Machine-learning estimates, not calculations

β-Si3N4, B on Si's site next to interstitial C by ML-estimated HSE06 → binding energy (attraction positive) for B_Si(-1) + C_i(+1) → B_Si–C_i(0) 2.35 eV
alpha-quartz SiO2, V_Si defect in the first coordination shell of the K_i defect by ML-predicted HSE06 → Fermi-level-dependent binding energy at the conduction band's bottom 2.8 eV
4H-SiC in P63mc, Ge on Si's site next to Zn on C's site by estimated HSE06 → pair binding energy (Ge_Si(0) + Zn_C(-2) → Ge_Si–Zn_C(-2)) -0.05 eV
2H-WSe2 in P63/mmc, complex of substitutional niobium on the tungsten sublattice and an extra, interstitial sodium atom by ML-predicted HSE06 → binding energy when E_F lies at the valence band's top 0.38 eV
corundum (Al2O3), La at a site normally held by Al adjacent to substitutional Li on the Al site by ML-predicted HSE06 → fixed-charge binding energy (q = -1) 0.94 eV
wurtzite ZnO, H_i-Li_i pair by ML-HSE06 → energy released by the reaction H_i(+1) + Li_i(+1) + 2 e⁻ → H_i–Li_i(0) -0.32 eV
hexagonal La2O3, interstitial Cl beside Zn at a La site by ML-HSE06 → binding energy (Fermi level at the conduction band's bottom) 0.4 eV
cubic GaP, 1NN complex of substitutional Ag on the Ga site with the Si_Ga substitutional defect by surrogate HSE06 → neutral complex dissociation energy 2.44 eV
wurtzite GaN, nearest-neighbor pair of Ca in place of one Ga atom and C at a N site by surrogate HSE06 → energy lowering upon pairing, C_N(+3) + Ca_Ga(+1) → C_N–Ca_Ga(+4) 3.26 eV
diamond (C), C_i interstitial paired with a Co_i interstitial by ML-HSE06 → binding energy (Fermi level at the conduction band's bottom) 4.21 eV
bixbyite In2O3, one Y atom in place of a host In atom with the Lu_In substitutional defect as its nearest neighbour by surrogate HSE06 → charge-conserving binding energy for Lu_In(0) + Y_In(0) → Lu_In–Y_In(0) 0.01 eV
zircon (ZrSiO4), one Ta atom in place of a host Zr atom paired with one Na atom in place of a host Si atom at nearest-neighbour distance by surrogate HSE06 → charge-neutral pair binding energy 4.61 eV
zinc-blende GaAs, Li_i defect and an interstitial Li atom on neighbouring sites by ML-predicted HSE06 → binding energy (positive if they attract) (Li_i(+1) + Li_i(+1) → Li_i–Li_i(+2)) -0.3 eV
beta-Ga2O3 in C2/m, nearest-neighbor pair of P substituting for Ga and Hf at a Ga site by ML-estimated HSE06 → binding energy (Fermi level at the host's own trapped hole's level) -0.54 eV
zinc-blende InP, nearest-neighbor pair of a Cr_i interstitial and O at a P site by ML-HSE06 → binding energy (positive if they attract) (O_P(+1) + Cr_i(0) → O_P–Cr_i(+1)) 0.6 eV
ferroelectric orthorhombic HfO2, rhenium at a hafnium site paired with a hafnium interstitial by surrogate HSE06 → binding energy (Fermi level at the host's own trapped hole's level) -4.32 eV
wurtzite AlN, Ca_Al-Sn_Al pair by estimated HSE06 → binding energy of the 0 complex 0.53 eV
hafnon (HfSiO4), Ba_Si substitutional defect directly beside Ge on the Hf sublattice by ML-predicted HSE06 → binding energy for all-neutral constituents 1.6 eV
h-BN in P63/mmc, Al_B-Sn_B complex by ML-predicted HSE06 → binding energy (positive if they attract) (between neutral defects) 0.36 eV
orthorhombic Si2N2O, C_N-Cu_Si complex by ML-HSE06 → binding energy associated with C_N(0) + Cu_Si(-2) → C_N–Cu_Si(-2) 0.56 eV
bromellite (BeO), Ti at a site normally held by Be paired with Li occupying one Be site at nearest-neighbour distance by estimated HSE06 → binding energy (positive if they attract) (Li_Be(-1) + Ti_Be(0) → Li_Be–Ti_Be(-1)) 0.2 eV
anatase TiO2, 1NN complex of one F atom in place of a host O atom with the Te-on-O substitution by estimated HSE06 → complex binding energy, F_O(+1) + Te_O(0) → F_O–Te_O(+1) 0.19 eV
zinc-blende GaSb, Cl_Sb-Si_Ga complex by ML-estimated HSE06 → pair binding energy at total charge -1 0.68 eV
silicon, nearest-neighbor pair of a Si interstitial and Pd in place of one Si atom by ML-estimated HSE06 → binding energy (positive if they attract) (Fermi level at the valence band's top) 1.39 eV